Wherever a method is named below, the value is a machine-learned estimate of what it would give, not a calculation or measurement. Some random noise has been added.

For the work of separation (relaxed separated slabs minus the joined interface, per unit area, with the impurity on its preferred side) for an overlayer of Ag(001) on Al-ended 211 MAX-type Ti2AlC(0001) with 12.4 atoms/nm² of Cl at the buried interface (remark: this method has passed no lab check, and failed one on pairs that react), the ML-estimated r2SCAN+rVV10 value is 0.5 J/m2.
In ML-estimated r2SCAN+rVV10, the relaxed work of adhesion associated with the Mo(110)/TaN(001) (rock salt structure) boundary decorated with a sheet density of 1.1e15 C atoms per cm² (remark: this method has passed no lab check, and failed one on pairs that react) is about 3.3 J/m².
For the film-substrate work of separation (including relaxation, with the impurity remaining on the surface where it is more stable) for a film of Ag(111) on LaOBr(001) (matlockite structure) with 5.8 atoms/nm² of B at the interface (remark: this method failed a lab check: a work of adhesion's change between two substrates), the ML-estimated r2SCAN+rVV10 value is 0.4 J/m².
The short answer is that the ML-estimated r2SCAN+rVV10 relaxed film-substrate work of separation for a layer of Sn(100) on a substrate of ZnO(10-10) (wurtzite structure) with O at an areal density of 11.9 nm^-2 sandwiched between them (remark: this method failed a lab check: a work of adhesion's change between two substrates) is about 0.50 J/m2.
When Pt(001) deposited over a sheet density of 2.9e14 O atoms per cm² on rock salt-type LiCl(001) (remark: not checked against measurements) is treated with ML-estimated r2SCAN, the work of adhesion (energy per area to part the interface into relaxed surfaces, leaving the impurity where the energy is lower) is 0.2 J/m2.
ML-estimated r2SCAN | the Ag(001)/B-type pentoxide-type Nb2O5(111) boundary decorated with an amount of Cl equivalent to 1/2 ML (remark: not checked against measurements) | film-substrate work of separation (including relaxation, with the impurity remaining on the surface where it is more stable) | 0.1 J/m²
